Estimates, from a fitted model

# ML-estimated work function [eV]; ML-estimated Debye temperature Θ_D [K]; ML-estimated highest Γ-point phonon frequency [cm⁻¹]
CoCs₂Te₂ (Ibam) 3.06 113 232
Mn₀.₁₅Fe₀.₈₅ 4.49 443 310
TlTe₂Sb₀.₂₆Bi₀.₇₄ 4.76 159 106
BaCoFS 3.34 290 346
HoHf 3.42 199 117
Zn1.09Sn0.91N2 4.67 457 674
KAuS2 4.67 164 359
TlBi₀.₆₆Sb₀.₃₄Te₂ 4.75 158 109
S₂Te 5.02 177 376
WF2 4.75 258 494
Cd₃Pt₂S₁₁Sn₂ 5.17 237 361
RhSb₂Y₆ 3.08 240 183
Ni₃OPb 4.40 238 412
FeP₄Sn₄ 4.62 327 355
ZnCl2O6 5.53 272 1100
Sb₀.₀₂P₀.₉₈ 4.42 308 495